# Neural-network predictions for possibly hypothetical materials (not simulated directly)

## Ca2La2Zn2Ni5 (space group P2/m)
ML-DFT (r2SCAN) results
optical reflectivity R at 633 nm: 55.6 %

## monoclinic ErTa3C4 (space group #6)
ML-DFT (r2SCAN) results
optical reflectivity R at 633 nm: 40.8 %

## hexagonal Re8BC (space group #187)
ML-DFT (r2SCAN) results
optical reflectivity R at 633 nm: 53.6 %

## SrZn2Sc6 (space group P6/mmm)
ML-DFT (r2SCAN) results
optical reflectivity R at 633 nm: 55.6 %

## monoclinic FrInSn2 (space group #15)
ML-r2SCAN+rVV10 results
optical reflectivity R at 633 nm: 50.1 %

## cubic La4Pd12In (space group #229)
ML-DFT (r2SCAN) results
optical reflectivity R at 633 nm: 46.9 %

## tetragonal Zr4Ta2Pb2S (space group #128)
ML-DFT (r2SCAN) results
optical reflectivity R at 633 nm: 52.3 %

## Hf7AlSi2NiRu6 (space group I-4m2)
ML-DFT (r2SCAN) results
optical reflectivity R at 633 nm: 50.0 %

## orthorhombic Sc5PtAu2 (space group #55)
ML-DFT (r2SCAN) results
optical reflectivity R at 633 nm: 52.7 %

## tetragonal YPd5Al4 (space group #123)
ML-DFT (r2SCAN) results
optical reflectivity R at 633 nm: 73.3 %

## rhombohedral PrMg11Ga12Pd4 (space group #160)
ML-DFT (r2SCAN) results
optical reflectivity R at 633 nm: 68.3 %

## tetragonal Pt2CrGa (space group #123)
ML-DFT (r2SCAN) results
optical reflectivity R at 633 nm: 57.5 %

## orthorhombic Ca2Cu3P4 (space group #72)
ML-DFT (r2SCAN) results
optical reflectivity R at 633 nm: 35.1 %

## Y28Mg2Zr7ReN31 (space group P-4m2)
ML-DFT (r2SCAN) results
optical reflectivity R at 633 nm: 48.0 %

## monoclinic Sc3RuI3 (space group #12)
ML-DFT (r2SCAN) results
optical reflectivity R at 633 nm: 32.9 %

## orthorhombic TmAs7Pd18S4 (space group #38)
ML-DFT (r2SCAN) results
optical reflectivity R at 633 nm: 55.1 %

## rhombohedral V2AlB6 (space group #148)
ML-DFT (r2SCAN) results
optical reflectivity R at 633 nm: 51.0 %

## Ca2Ag6Ga3 (space group I-42m)
ML-DFT (r2SCAN) results
optical reflectivity R at 633 nm: 72.6 %

## rhombohedral Mg4Pd3As (space group #166)
ML-DFT (r2SCAN) results
optical reflectivity R at 633 nm: 65.1 %

## tetragonal TiAg7 (space group #139)
ML-DFT (r2SCAN) results
optical reflectivity R at 633 nm: 68.2 %

## monoclinic Y4As2PTe (space group #10)
ML-DFT (r2SCAN) results
optical reflectivity R at 633 nm: 30.6 %

## orthorhombic VIn2Ti (space group #71)
ML-DFT (r2SCAN) results
optical reflectivity R at 633 nm: 52.9 %

## hexagonal Sr2CaV2Ga2Ag3Sn4 (space group #186)
ML-DFT (r2SCAN) results
optical reflectivity R at 633 nm: 51.5 %

## tetragonal Zr4In3Al (space group #123)
ML-DFT (r2SCAN) results
optical reflectivity R at 633 nm: 47.5 %